| crystal | space group | case | functional | remark | result |
|---|---|---|---|---|---|
| MgTi4Se8 | Pnma | - | ML-HSE06 | - | predicted electronic band gap 0.1 eV |
| La2Zr3O9 | P63/m | (0001) surface, from the bulk band edges | ML-r2SCAN | - | IP 4.9 eV |
| Si7H12O4 | C2 | - | ML-r2SCAN+rVV10 | - | ΔHf -0.6 eV atom⁻¹ |
| (100)-oriented UO3 surface | P21/c | from the bulk band edges | ML-r2SCAN | - | IP 7.7 eV |
| Ru2SeS3 | P3m1 | V_{Ru} center, in the growth that favours it most | ML-r2SCAN+rVV10 with HSE06 band edges | further charges may be stable | defect formation energy with EF halfway between the VBM and CBM 2.0 eV |
| CuMgAg | P4/nmm | - | ML-PBEsol | - | predicted electronic band gap 0.0 eV |
| amorphous SiO2/HfO2 with an oxide layer of 75% Ge and 25% Sr | - | - | ML-r2SCAN | a learned potential made the glass; this method failed a lab check; the HfO2 is largely crystalline | Vth change -0.41 V |
| Ba3Y3NbSi2O14 | P321 | Y and Si on each other's sites, charge: 0 | ML-r2SCAN | - | formation energy of a close antisite pair 3.4 eV |
| CaZrO | P4/nmm | - | ML-r2SCAN | - | bulk resistivity at room temperature 33 micro-ohm cm |
| Cu (110)–ML MoSe2 interface | - | - | ML-r2SCAN+rVV10 with HSE06 band edges | this method failed a lab check | ΦBn 0.6 eV |
| Na2TlNbS4 | Fmm2 | - | ML-HSE06 | - | predicted electronic band gap 2.6 eV |
| melt-quenched amorphous Ga–Ge–Se (18 at.% Ga, 39 at.% Ge and 43 at.% Se) | - | - | an ML model of a learned potential | - | specific mass 4.8 g/cm³ |
| Cu6BaWS8 | Pnma | at 300 K | ML-r2SCAN | - | lattice thermal conductivity κ_pure of isotopically pure material 1.0 W m⁻¹ K⁻¹ |
| Cu3Au (111) bonded to Si2N2O (010) | - | - | ML-r2SCAN+rVV10 with HSE06 band edges | - | ΦBn 4.4 eV |
| Sr2IrTaO6 | Cc | - | ML-HSE06 | - | predicted electronic band gap 3.2 eV |
| amorphous Si64Al19P17 oxide | - | - | ML-r2SCAN+rVV10 | a learned potential made the glass | elastic modulus 67 GPa |